Surrogate-model predictions

Formula; Functional; Remark; Work of separation [J/m^2]
YbPd (110) on a W2C (010) substrate; ML-predicted r2SCAN+rVV10; -; 3.08
TaRu (101) on a Ca (100) substrate; ML-predicted r2SCAN+rVV10; -; 2.16
P63mc MoN(10-10) on R3m BaTiO3(11-20); ML-predicted r2SCAN+rVV10; this method failed a lab check: work of separation; 2.07
LuRh2 (110) on an YNi2 (110) substrate; ML-predicted r2SCAN+rVV10; -; 4.84